According to ML-r2SCAN+rVV10, a-Ca₁₄Sb₂₅Te₄₉Se₁₂ (at.%) (remark: a learned potential made the glass) has a density of 5.3 g/cm³.

According to ML-r2SCAN+rVV10, a-In₂O₃–Ta₂O₅–HfO₂ (43.2 mol% In₂O₃, 26.3 mol% Ta₂O₅, 30.5 mol% HfO₂) (remark: a learned potential made the glass) has a density of 7.8 g/cm³.

According to ML-r2SCAN+rVV10, a-In₃₄Ge₂₄Sb₃₄S₈ (at.%) (remark: a learned potential made the glass) has a density of 6.0 g/cm³.

At the ML-r2SCAN+rVV10 level, amorphous Ge57As12Se31 (remark: a learned potential made the glass) shows a density of 4.9 g/cm³.

According to ML-r2SCAN+rVV10, a-In₉Ge₁₉Te₄₇S₂₅ (at.%) (remark: a learned potential made the glass) has a density of 4.9 g/cm³.

At the ML-r2SCAN level, amorphous Fe69Ta20B11 (remark: a learned potential made the glass) shows a density of 10.2 g/cm³.

At the ML-r2SCAN+rVV10 level, amorphous In72Au28 oxide (remark: a learned potential made the glass) shows a density of 7.6 g/cm³.

At the ML-r2SCAN+rVV10 level, a-Al₂O₃–ZrO₂–HfO₂ (40.8 mol% Al₂O₃, 29.6 mol% ZrO₂, 29.6 mol% HfO₂) (remark: a learned potential made the glass) shows a density of 5.3 g/cm³.

According to ML-r2SCAN, Fe₄₇Co₁₀Ta₉B₃₄ amorphous alloy (at.%) (remark: a learned potential made the glass) has a density of 8.7 g/cm³.

At the ML-r2SCAN+rVV10 level, amorphous Fe79Si21 oxide (remark: a learned potential made the glass) shows a density of 4.3 g/cm³.

According to ML-r2SCAN+rVV10, a-ZrO₂–TiO₂–PbO (45 mol% ZrO₂, 34 mol% TiO₂, 21 mol% PbO) (remark: a learned potential made the glass) has a density of 5.7 g/cm³.

At the ML-r2SCAN+rVV10 level, a-ZrO₂-HfO₂-SiO₂ (molar ratio 77:19:4) (remark: a learned potential made the glass) shows a density of 6.2 g/cm³.

At the ML-r2SCAN+rVV10 level, amorphous Zr69Zn31 oxide (remark: a learned potential made the glass) shows a density of 5.5 g/cm³.

According to ML-r2SCAN+rVV10, a-GeO₂–MgO–ZnO (75 mol% GeO₂, 14 mol% MgO, 11 mol% ZnO) (remark: a learned potential made the glass) has a density of 4.2 g/cm³.

According to ML-r2SCAN+rVV10, a-SiO₂–ZnO–B₂O₃–BaO (42.5 mol% SiO₂, 24.6 mol% ZnO, 11.7 mol% B₂O₃, 21.2 mol% BaO) (remark: a learned potential made the glass) has a density of 3.6 g/cm³.

At the ML-r2SCAN+rVV10 level, a-Hf₀.₆₆Si₀.₃₄O₁.₁₅N₀.₅₇ (remark: a learned potential made the glass) shows a density of 7.6 g/cm³.

According to ML-r2SCAN+rVV10, amorphous Fe63Ti37 oxide (remark: a learned potential made the glass) has a density of 4.6 g/cm³.

According to ML-r2SCAN+rVV10, a-Ga₁₅Ge₄₉S₃₆ (at.%) (remark: a learned potential made the glass) has a density of 4.2 g/cm³.

At the ML-r2SCAN level, amorphous Co85Hf8Ta7 (remark: a learned potential made the glass) shows a density of 10.6 g/cm³.

According to ML-r2SCAN+rVV10, a-Si₀.₈₃Sr₀.₁₄Ge₀.₀₃O₀.₇₆N₀.₇₃ (remark: a learned potential made the glass) has a density of 3.1 g/cm³.

According to ML-r2SCAN+rVV10, amorphous Si52Fe48 oxynitride with 48% N (remark: a learned potential made the glass) has a density of 3.8 g/cm³.

At the ML-r2SCAN level, a-Zr₂₃Al₂₀B₅₇ (at.%) (remark: a learned potential made the glass) shows a density of 4.9 g/cm³.

According to ML-r2SCAN+rVV10, a-SiO₂–Al₂O₃–Nb₂O₅ (72.6 mol% SiO₂, 15.9 mol% Al₂O₃, 11.5 mol% Nb₂O₅) (remark: a learned potential made the glass) has a density of 2.7 g/cm³.

According to ML-r2SCAN+rVV10, a-Sn₁₁Ge₂₄Sb₃₂Te₃₃ (at.%) (remark: a learned potential made the glass) has a density of 5.9 g/cm³.

At the ML-r2SCAN+rVV10 level, a-SnO₂–ZrO₂–Ga₂O₃ (75.9 mol% SnO₂, 17.1 mol% ZrO₂, 7 mol% Ga₂O₃) (remark: a learned potential made the glass) shows a density of 6.3 g/cm³.

At the ML-r2SCAN+rVV10 level, amorphous Nb47As44Hf9 oxide (remark: a learned potential made the glass) shows a density of 4.4 g/cm³.

According to ML-r2SCAN, Co₇₂Si₂₈ amorphous alloy (at.%) (remark: a learned potential made the glass) has a density of 7.6 g/cm³.

According to ML-r2SCAN+rVV10, a-Ga₇₀Ge₁₃S₁₇ (at.%) (remark: a learned potential made the glass) has a density of 5.0 g/cm³.

At the ML-r2SCAN+rVV10 level, amorphous Ta64Zr24Si12 oxynitride with 5% N (remark: a learned potential made the glass) shows a density of 6.7 g/cm³.

According to ML-r2SCAN, Zr₄₀Fe₃₄W₂₀Mo₆ amorphous alloy (at.%) (remark: a learned potential made the glass) has a density of 9.4 g/cm³.

According to ML-r2SCAN+rVV10, a-Nb₅₃Sb₁₈Se₂₉ (at.%) (remark: a learned potential made the glass) has a density of 6.9 g/cm³.

At the ML-r2SCAN level, Fe₇₃W₇Nb₃P₁₇ amorphous alloy (at.%) (remark: a learned potential made the glass) shows a density of 8.3 g/cm³.